| crystal | symmetry | method | remark | result |
|---|---|---|---|---|
| Cu<sub>2</sub>ZnSiS<sub>4</sub>(110) [Pmn2<sub>1</sub>]/BaMgF<sub>4</sub>(010) [Cmc2<sub>1</sub>] heterointerface | - | ML-r2SCAN+rVV10 with HSE06 band edges | - | valence-band edge of Cu<sub>2</sub>ZnSiS<sub>4</sub> above that of BaMgF<sub>4</sub> 5.10 eV |
| amorphous Zr51Sr28Mg19Ti2 oxide | - | ML-r²SCAN | a learned potential made the glass | static dielectric constant 17.6 |
| Sn-ended CaSnO<sub>3</sub>(010)/Pb(001) interface | - | ML-r2SCAN+rVV10 | this method failed a lab check | W<sub>sep</sub> 0.81 J/m^2 |
| melt-quenched amorphous Zr<sub>0.52</sub>Hf<sub>0.27</sub>Sr<sub>0.21</sub>O<sub>1.193</sub>N<sub>0.398</sub> | - | ML-r²SCAN | a learned potential made the glass | static dielectric constant 21.2 |
| YbCoC<sub>2</sub> | Amm2 | ML-r2SCAN, quasi-harmonic to first order | - | α<sub>V</sub>/3 at room temperature (r2SCAN) 7.8 ppm/K |
| InGaSb<sub>2</sub>/a-La<sub>0.6</sub>Mg<sub>0.4</sub>O<sub>1.3</sub> interface | - | ML-r2SCAN with hybrid band edges | a learned potential made the glass; this method failed a lab check | conduction-band edge of La<sub>0.6</sub>Mg<sub>0.4</sub>O<sub>1.3</sub> above that of InGaSb<sub>2</sub> 2.88 eV |
| TiMn<sub>3</sub>Al<sub>2</sub> | P4/mmm | ML-r²SCAN | - | predicted E<sub>g</sub> 0.00 eV |
| Sr2Mo3F10 | C2/m | ML-r2SCAN+U | - | enthalpy of formation -3.13 eV/atom |